{"formula": "RbCdRhCl6", "sg": "P312", "xc": "ML-r2SCAN+rVV10", "hole mass [m0]": 10}
{"formula": "amorphous (SiO2)0.65(WO3)0.335(Y2O3)0.015", "xc": "ML-r2SCAN+rVV10", "remark": "a learned potential made the glass", "mass density [g/cm³]": 3.6}
{"formula": "amorphous (ZrO2)0.919(P2O5)0.081", "xc": "ML-r2SCAN+rVV10", "remark": "a learned potential made the glass", "modulus of elasticity [GPa]": 120}
{"formula": "CsNiCr2O8", "sg": "P-1", "xc": "ML-HSE06 hybrid DFT", "predicted band-gap energy [eV]": 2.1}
{"formula": "amorphous (HfO2)0.98(La2O3)0.02", "xc": "ML-r2SCAN meta-GGA", "remark": "a learned potential made the glass", "static relative permittivity": 19}
{"formula": "Ga2AsSb(110)/RhGa interface", "xc": "ML-r2SCAN with HSE06 band edges", "remark": "this method failed a lab check", "barrier height ΦBn [eV]": 0.1}
{"formula": "InAlP (In content 50%)–GaAsP (P content 68.75%) heterointerface, (110) orientation, at the in-plane lattice constant of Si", "xc": "ML-HSE06 with spin–orbit coupling", "remark": "this method failed a lab check", "conduction band offset Ec(second layer) − Ec(first layer) [eV]": 0.5}
{"formula": "ZnO(0001)/Sc3RuC4 interface", "xc": "ML-r2SCAN meta-GGA", "interface energy [J m-2]": -4.6}
{"formula": "In2B3Cl", "sg": "P-6m2", "xc": "ML-r2SCAN meta-GGA", "shear modulus of elasticity [GPa]": 27}
{"formula": "RuSnCo7Ga7Mn16", "sg": "#160", "xc": "ML-r2SCAN meta-GGA", "ωp [eV]": 2.4}
{"formula": "Al2Ti", "sg": "#65", "case": "Al_Ti–Ti_Al double antisite, charge: 0", "xc": "ML-r2SCAN meta-GGA", "swap energy ΔE_swap for two nearby atoms [eV]": 1.6}
{"formula": "Rh(001)/BeAl2O4(101) stack", "xc": "ML-r2SCAN+rVV10 with HSE06 band edges", "barrier height ΦBn [eV]": 4.9}
{"formula": "I4/mmm La2BiO2(101) on Fm-3m PbSe(100)", "xc": "ML-r2SCAN+rVV10 with HSE06 band edges", "remark": "this method failed a lab check", "barrier height ΦBn [eV]": -0.5}
{"formula": "LaAgI (2L)", "xc": "ML-r2SCAN+rVV10", "remark": "this method failed a lab check", "ideal work of separation [J m-2]": 0.25}
{"formula": "AgRu4Y5", "sg": "#123", "xc": "ML-r2SCAN meta-GGA", "ρ(300 K) [uOhm cm]": 10}
{"formula": "diiron phosphide (Fe2P)", "sg": "#140", "case": "(211) face", "xc": "ML-r2SCAN meta-GGA", "ΔE_H* (r2SCAN) [eV]": -0.6}
{"formula": "Pd3Ni5Cu2La6Ca4", "sg": "#99", "xc": "ML-r2SCAN meta-GGA", "enthalpy of formation [eV per atom]": -0.3}
{"formula": "orthorhombic Sb2Se3(100)/monoclinic Ga2O3(100) interface, fit 2", "xc": "ML-r2SCAN+rVV10 with HSE06 band edges", "valence band offset Ev(film) − Ev(substrate) [eV]": 2.3}
{"formula": "NbSb2Mo2Pt3", "sg": "#40", "xc": "ML-r2SCAN meta-GGA", "enthalpy of formation [eV per atom]": -0.3}
{"formula": "crystalline W3HfC4 on amorphous Al2O3", "xc": "ML-r2SCAN meta-GGA", "remark": "a learned potential made the glass", "work of separation W_sep without relaxation [J m-2]": 1.4}
{"formula": "YAl3P4", "sg": "P-43m", "case": "C on P's site", "xc": "ML-HSE06 hybrid DFT", "remark": "further charges may be stable", "(0/-1) charge transition level above the VBM [eV]": 0.3}
{"formula": "Pt(001)/Li3PO4(110) stack", "xc": "ML-r2SCAN+rVV10 with HSE06 band edges", "barrier height ΦBn [eV]": 5.2}
{"formula": "Y3Ta2Co4Si8", "sg": "Cmce", "xc": "ML-r2SCAN meta-GGA", "ρ(300 K) [uOhm cm]": 63}
{"formula": "bismuth metasilicate (Bi2SiO5)", "sg": "#36", "case": "vacancy on the Bi sublattice (VBi), under the most favorable growth conditions for the defect", "xc": "ML-r2SCAN with HSE06 band edges", "remark": "further charges may be stable", "formation energy for EF in the middle of the band gap [eV]": 2.5}
{"formula": "TcHf7O16", "sg": "#1", "xc": "ML-r2SCAN meta-GGA", "predicted band-gap energy [eV]": 2.1}
{"formula": "Mn7Rh6", "sg": "#166", "xc": "ML-r2SCAN meta-GGA", "shear modulus of elasticity [GPa]": 81}
{"formula": "AlZr2C", "sg": "#194", "case": "(10-10) face", "xc": "ML-RPBE", "ΔE_CO* (RPBE) [eV]": -1.6}
{"formula": "InAlP (In content 25%)–InGaAs (In content 31.25%) heterointerface, (001) orientation, at the in-plane lattice constant of GaSb", "xc": "ML-HSE06 with spin–orbit coupling", "remark": "this method failed a lab check", "valence band offset Ev(first layer) − Ev(second layer) [eV]": -0.6}
{"formula": "Rh3Pt9Zn4La24", "sg": "#189", "xc": "ML-r2SCAN meta-GGA", "predicted band-gap energy [eV]": 0.0}
{"formula": "InZnCa", "sg": "#189", "xc": "ML-r2SCAN meta-GGA", "predicted band-gap energy [eV]": 0.0}
{"formula": "strontium gallate (SrGa2O4)", "sg": "#4", "case": "N atom occupying an O lattice site (NO)", "xc": "ML-HSE06 hybrid DFT", "remark": "further charges may be stable", "(+1/0) charge transition level above the VBM [eV]": 1.7}
{"formula": "amorphous Sb33As23Te44", "xc": "ML-r2SCAN with HSE06's shift", "remark": "a learned potential made the glass; this method failed a lab check", "predicted Tauc gap [eV]": 0.6}